These calculated values have been blurred a little, so none is exact

silicon, Te substituting for Si and S occupying one Si site side by side by approximate HSE06 => stabilization energy of the pair in S_Si(+1) + Te_Si(+1) → S_Si–Te_Si(+2) 1.66 eV